La₃Ge₄ (013) surface [Immm] / ML-PBEsol / workfunction 3.24 eV
Ba₀.₅Pb₀.₅ZrO₃/LaYO₃ heterojunction, (001) orientation, at the in-plane lattice constant of La₀.₅Bi₀.₅In₀.₅Y₀.₅O₃ / an ML model of a dielectric-dependent hybrid+SOC (remark: this method failed a lab check) / valence band offset E_v(Ba₀.₅Pb₀.₅ZrO₃) − E_v(LaYO₃) 0.44 eV
ordered K₀.₅Li₁.₅Al₂Se₃ (001) surface [C2/m] / ML-r2SCAN+rVV10 / ionization potential 3.91 eV
Pr₃Tl₆Sb₃Te₂S₁₅ [P1̄] / ML-r2SCAN+rVV10 / shear modulus of elasticity 12.5 GPa
non-crystalline Co₀.₁₈Se₀.₈₂ / ML-r2SCAN with HSE06's shift (remark: a learned potential made the glass; this method failed a lab check) / predicted optical band gap (Tauc) 1.47 eV
1L SnS₂/TiSe₂ interface / ML-r2SCAN+rVV10 / unrelaxed work of separation W_sep 0.24 J/m^2
GaLaO₃ [P6₃cm], oxygen monovacancy (VO) / ML-r2SCAN with HSE06 band edges (remark: further charges may be stable) / (+/0) charge transition level above the VBM 3.71 eV
non-crystalline Si₀.₆₈Y₀.₂₇Ta₀.₀₅O₁.₈₉ / an ML model of a learned potential / ρ_mass 3.29 g/cm^3
Nb₅CrZn₄ [P4/mmm] / ML-r2SCAN / bulk modulus B_0 154 GPa
zinc telluride, tellurium monovacancy (VTe) / ML-DD-RSH-CAM (remark: further charges may be stable) / (0/-) charge transition level above the VBM 1.90 eV
TaPtAl (031) surface [Imma] / ML-r2SCAN / workfunction 4.44 eV
Y₂ScTaAgPd (201̄) surface [P2/m] / ML-r2SCAN / surface energy per unit area 1.29 J/m^2
BaZrP₂ [R3̄m] / ML-r2SCAN / E_form -1.36 eV atom⁻¹
KGaS2 [P-4m2], (001) surface / ML-r2SCAN / ionization potential 2.66 eV
β-Al₀.₇₅In₀.₂₅GaO₃/β-Al₁.₅In₀.₅O₃ heterojunction, (010) orientation, at the in-plane lattice constant of β-Al₀.₇₅Ga₁.₂₅O₃ / an ML model of a dielectric-dependent hybrid+SOC (remark: this method failed a lab check) / valence band offset E_v(β-Al₀.₇₅In₀.₂₅GaO₃) − E_v(β-Al₁.₅In₀.₅O₃) 0.27 eV
Pt₂Ge/InAlAs₂(001) stack / ML-r2SCAN with HSE06 band edges (remark: this method failed a lab check) / n-SBH 0.65 eV
InAs/In₀.₃₇₅Al₀.₂₅Ga₀.₃₇₅As heterojunction, (001) orientation, at the in-plane lattice constant of AlAs₀.₅₆₂₅Sb₀.₄₃₇₅ / ML-HSE06+SOC (remark: this method failed a lab check) / valence band offset E_v(InAs) − E_v(In₀.₃₇₅Al₀.₂₅Ga₀.₃₇₅As) 0.23 eV
largely disordered LaFe–a-Al₂O₃ interface / ML-r2SCAN (remark: a learned potential made the glass) / unrelaxed work of separation 3.24 J/m^2
CdLu₃AlSiO₉ [P2₁/c] / ML-r2SCAN / isotopically pure average lattice thermal conductivity at room temperature (r2SCAN, BTE) 2.14 W/mK
1L InSe/Os(101̄0) interface / ML-r2SCAN+rVV10 with HSE06 band edges (remark: this method failed a lab check) / n-SBH 1.02 eV
C₁₀H₁₆O₄S₂ [P1̄] / ML-r2SCAN+rVV10 / conduction-band effective mass 3.7 m_e
MoCr₂MnIn₂ [P4mm], pair of Mn_Mo and Mo_Mn antisite defects, charge: 0 / ML-r2SCAN / formation energy of a close antisite pair -0.21 eV
Pb₂Se₉S₂N₆ [Cm] / ML-r2SCAN+rVV10 / effective mass of holes 2.05 m_e
Te₃SO₁₂ (101̄) surface [P2₁] / ML-r2SCAN / ionization potential 8.27 eV
Li11Zr26N39 [P-1] / ML-r2SCAN / bulk modulus B_0 168 GPa
diamond-type C(110)–AgMg(110) interface / ML-r2SCAN+rVV10 (remark: this method failed a lab check) / W_sep 2.71 J/m^2
1L WSi₂N₄/Ti₂CCl₂ interface / ML-r2SCAN+rVV10 with HSE06 band edges (remark: this method failed a lab check) / n-SBH 2.00 eV
Sr₂TiO₄(001)–Pb(111) interface / ML-r2SCAN+rVV10 (remark: this method failed a lab check) / W_sep 0.54 J/m^2
gallium arsenide [F4̄3m], gallium monovacancy (VGa), at the defect's most favorable μ limit / ML-r2SCAN with HSE06 band edges (remark: further charges may be stable) / formation energy (E_F = E_g/2) 2.26 eV
AgSn₆Pd₂₇Au₂ [Pmc2₁] / ML-r2SCAN / predicted band gap 0.00 eV
TaSi₂(0001)–Ir(001) interface / ML-r2SCAN+rVV10 (remark: this method failed a lab check) / W_sep 5.92 J/m^2
crystalline Re–a-SiO₂ interface / ML-r2SCAN (remark: a learned potential made the glass) / unrelaxed work of separation 1.09 J/m^2